Neural-network predictions for known or invented materials (not calculations):

[ML-DD-RSH-CAM] Cd3BeSe4 (P-43m), substitutional indium on the cadmium site (In_Cd) (remark: further charges may be stable): donor level (1+/0) above Ev = 2.57 eV
[ML-HSE06] Rb2SnSe2S (P-1), tin antisite on the selenium site (Sn_Se) (remark: further charges may be stable): donor level (1+/0) above Ev = 1.28 eV
[ML-r²SCAN with HSE06 band edges] Ca3Hf7Cd3Cu2O21 (Cm), calcium antisite on the cadmium site (Ca_Cd) (remark: further charges may be stable): donor level (1+/0) above Ev = 0.59 eV
[ML-DD-RSH-CAM] Sr7HfAl4B2O18 (R-3), Mn on Hf's site (remark: further charges may be stable): donor level (1+/0) above Ev = 0.83 eV
[ML-HSE06] Ba2ScTaO6 (Fm-3m), W on Ta's site (remark: further charges may be stable): donor level (1+/0) above Ev = 3.63 eV
[ML-HSE06] Li2(OH)I (Pnma), substitutional cerium on the lithium site (Ce_Li) (remark: further charges may be stable): donor level (1+/0) above Ev = 4.60 eV
[ML-r²SCAN with HSE06 band edges] Ag2SeO3 (silver selenite) (P21/c), substitutional nitrogen on the oxygen site (N_O) (remark: further charges may be stable): donor level (1+/0) above Ev = 0.69 eV
[ML-DD-RSH-CAM] BaCa5As4 (P-3m1), interstitial Ca (remark: further charges may be stable): donor level (1+/0) above Ev = 1.83 eV
[ML-r²SCAN with HSE06 band edges] Ge₃Li₁₄O₁₄Rb₂ (Immm, #71), rubidium on the lithium site (remark: further charges may be stable): donor level (1+/0) above Ev = 1.26 eV
[ML-r²SCAN with HSE06 band edges] BaTi2O5 (barium dititanate) (Pnma), interstitial hydrogen (H_i) (remark: further charges may be stable): donor level (1+/0) above Ev = 3.80 eV
[ML-HSE06] Ba4Bi2O (I4mm), Te on Bi's site (remark: further charges may be stable): donor level (1+/0) above Ev = 1.07 eV
[ML-HSE06] Cs2BaNa10Be2O9 (P-1), Sc on Na's site (remark: further charges may be stable): donor level (1+/0) above Ev = 3.85 eV
[ML-HSE06] beta-beryllium oxide, interstitial hydrogen (H_i) (remark: further charges may be stable): donor level (1+/0) above Ev = 5.29 eV
[ML-r²SCAN+rVV10 with HSE06 band edges] Ba2N2Se6 (P21/c), Se vacancy (remark: further charges may be stable): donor level (1+/0) above Ev = 0.20 eV
[ML-DD-RSH-CAM] ZrTiSn2O8 (I41md), substitutional bismuth on the tin site (Bi_Sn) (remark: further charges may be stable): donor level (1+/0) above Ev = 2.69 eV
[ML-r²SCAN with HSE06 band edges] beta-Zr2N2S, substitutional arsenic on the sulfur site (As_S) (remark: further charges may be stable): donor level (1+/0) above Ev = 0.22 eV
[ML-HSE06] ordered Sn0.5Si0.5O2 (I41md), substitutional chlorine on the oxygen site (Cl_O) (remark: further charges may be stable): donor level (1+/0) above Ev = 3.85 eV
[ML-HSE06] BeCdSn2As4 (I-4), Sb on Sn's site (remark: further charges may be stable): donor level (1+/0) above Ev = 0.84 eV
[ML-HSE06] MoO3 (Pnma), Pt on Mo's site (remark: further charges may be stable): donor level (1+/0) above Ev = 1.16 eV
[ML-r²SCAN+rVV10 with HSE06 band edges] Cu2GaAlTe4 (I-4), substitutional nickel on the tellurium site (Ni_Te) (remark: further charges may be stable): donor level (1+/0) above Ev = 0.18 eV
[ML-r²SCAN+rVV10 with HSE06 band edges] BaSc2Se4 (Fddd), scandium antisite on the barium site (Sc_Ba) (remark: further charges may be stable): donor level (1+/0) above Ev = 1.82 eV
[ML-HSE06] ferroelectric orthorhombic hafnium oxide, substitutional chromium on the hafnium site (Cr_Hf) (remark: further charges may be stable): donor level (1+/0) above Ev = 0.97 eV
[ML-r²SCAN+rVV10 with HSE06 band edges] Sr3Si2As4 (C2/c), substitutional germanium on the arsenic site (Ge_As) (remark: further charges may be stable): donor level (1+/0) above Ev = 0.14 eV
[ML-r²SCAN with HSE06 band edges] CdSiAsP (Cc), substitutional holmium on the cadmium site (Ho_Cd) (remark: further charges may be stable; 4f levels left out): donor level (1+/0) above Ev = 1.72 eV